# Predictions of a model fitted to DFT for known or invented materials (not calculations)

We ran ML-r2SCAN with HSE06 band edges on Y5Si3 on SiGe(001) (remark: this method failed a lab check) and found that its p-type SBH is 0.68 eV. We ran ML-r²SCAN on Ni$_7$Y in Fm$\bar{3}$m and found that its degree of transport spin polarisation is 22 %.